Machine-learning estimates, not calculations

| Compound | Symmetry | Case | Functional | Migration barrier [eV] |
|---|---|---|---|---|
| TiO2 | I41/amd | H migration by the interstitial mechanism, anatase, charge -1 | ML-predicted DFT-r2SCAN | 0.76 |
| AlAs | - | calcium interstitial migration, q = +2 | surrogate DFT-HSE06 | 1.53 |
| CdTe | - | Va(Cd)-mediated Cu(Cd) diffusion, q = -3 | ML-predicted DFT-r2SCAN | 1.28 |
| cubic O3Sc2 | Ia-3 | cobalt interstitial migration, bixbyite, q = +3 | ML-DFT-r2SCAN | 2.06 |
| tetragonal O2Zr | P42/nmc | gold interstitial migration, tetragonal, q = +3 | ML-DFT-r2SCAN | 2.26 |
| hexagonal CSi | P63mc | Va(C)-mediated As(C) diffusion, 4H, q = +3 | ML-estimated DFT-r2SCAN | 5.33 |
| AlN | P63mc | Ti migration by the interstitial mechanism, wurtzite, charge +4 | estimated DFT-r2SCAN | 2.13 |
| tetragonal O3SrTi | I4/mcm | arsenic interstitial migration, tetragonal, q = +3 | ML-predicted DFT-r2SCAN | 1.16 |
| cubic AsB | F-43m | Va(B)-mediated Hf(B) diffusion, zinc-blende, q = 0 | estimated DFT-r2SCAN | 3.87 |
| Ga2O3 | C2/m | N migration by the interstitial mechanism, β-phase, charge -1 | estimated DFT-r2SCAN | 1.16 |
| cubic Cu2O | Pn-3m | argon interstitial migration, cuprite, q = 0 | ML-DFT-r2SCAN | 0.36 |
| hexagonal MoS2 | P63/mmc | oxygen interstitial migration, bulk 2H, q = -2 | ML-DFT-r2SCAN | 1.59 |
| ZnSe | F-43m | Au migration by the interstitial mechanism, zinc-blende, charge +1 | ML-predicted DFT-HSE06 | 0.47 |
| GaSb | - | germanium interstitial migration, q = 0 | surrogate DFT-r2SCAN | 0.59 |
| Si2N2O | Cmc21 | Cd migration by the interstitial mechanism, orthorhombic, charge 0 | estimated DFT-HSE06 | 0.53 |
| Nb | - | Va(Nb)-mediated Ru(Nb) diffusion | surrogate DFT-r2SCAN | 1.48 |